ML estimates (not calculations)

According to ML-r2SCAN, a (1 1 0)-oriented surface of ScGdO3 (space group Cmcm) has an ionization energy of 5.7 eV.
According to ML-r2SCAN, a (0 1 -1)-oriented surface of Mo3Nb8CoO32 (space group P1) has an ionization energy of 7.7 eV.
At the ML-r2SCAN level, a (11-20)-oriented surface of CsClF6 (space group R-3) shows an ionization energy of 8.3 eV.
According to ML-r2SCAN, a (0 0 1)-oriented surface of Gd5Na5Se4S6 (space group Fmmm) has an ionization energy of 4.2 eV.
At the ML-r2SCAN+rVV10 level, the (105) surface of ScTiSbO6 (space group I4/mmm) shows an ionization energy of 7.5 eV.
At the ML-r2SCAN+rVV10 level, the (0001) surface of Y2S3 (space group R-3c) shows an ionization energy of 7.5 eV.
According to ML-r2SCAN, a (0 0 1)-oriented surface of Hf2Sr3O7 (space group I4/mmm) has an ionization energy of 4.4 eV.
At the ML-r2SCAN level, a (1 1 0)-oriented surface of Sn2Ca2Sr3N6 (space group C2/c) shows an ionization energy of 2.9 eV.